Properties predicted by machine learning for real and hypothetical materials

MgMn3Si2 (P63/mmc) was studied in ML-r2SCAN, where its spin polarisation P(E$_{F}$) equals -8 %.
trigonal TaMoC (P31m) was studied in ML-r2SCAN, where its spin polarisation P(E$_{F}$) equals 2 %.